Surrogate-model predictions

We ran ML-r2SCAN+rVV10 on Sr(111) on Al2O3(100) (β-gallia structure) (remark: this method failed a lab check: a work of adhesion's change between two substrates) and found that its work of separation is 0.42 J/m².

We ran ML-r2SCAN+rVV10 on Pbca PdS2(001) on Pm-3m KMgF3(100) and found that its work of separation is 0.45 J/m².

We ran ML-r2SCAN+rVV10 on cubic PbF2(111) with a Mn5Si3-type Ti5Si3(0001) overlayer (remark: this method failed a lab check: work of separation) and found that its work of separation is 2.19 J/m².

We ran ML-r2SCAN+rVV10 on MAX-phase Ti2GaN(10-10) with a face-centered cubic Pd(100) overlayer and found that its work of separation is 3.04 J/m².

When orthorhombic GeSe(100) with a hexagonal Pt2Si3(0001) overlayer is calculated with ML-r2SCAN+rVV10 (remark: this method failed a lab check: work of separation), the work of separation is 1.12 J/m².

When Pm-3m Sr3SnO(110) on Fm-3m Al(110) is calculated with ML-r2SCAN+rVV10, the work of separation is 1.17 J/m².

We ran ML-r2SCAN+rVV10 on hexagonal SrCuAs(10-10) with a rhombohedral CsICl2(12-32) overlayer and found that its work of separation is 1.32 J/m².

When β-Li3Sb(111) with a hexagonal PtSn(10-11) overlayer is calculated with ML-r2SCAN+rVV10 (remark: this method failed a lab check: work of separation), the work of separation is 1.67 J/m².

We ran ML-r2SCAN+rVV10 on a Cu(111)/TaC(001) stack (remark: this method has passed no lab check, and failed one on pairs that react) and found that its work of separation is 2.5 J/m².

When Pnnm PtGe2(010) on Pnma PtGe(011) is calculated with ML-r2SCAN+rVV10, the work of separation is 2.14 J/m².

We ran ML-r2SCAN+rVV10 on cubic Si(100) with a Cu3Au-type VIr3(100) overlayer (remark: this method failed a lab check: work of separation) and found that its work of separation is 5.85 J/m².

We ran ML-r2SCAN+rVV10 on hexagonal CdS(0001)B with a face-centered cubic Rh(111) overlayer (remark: this method failed a lab check: work of separation) and found that its work of separation is 2.53 J/m².